Within ML-r2SCAN+U+rVV10, As7Au8F8I8W in P-1, #2 is found to have a modulus of elasticity in shear of 7.2 GPa. Within ML-r2SCAN meta-GGA, B7SiTi3W in Cmcm, #63 is found to have a modulus of elasticity in shear of 221 GPa.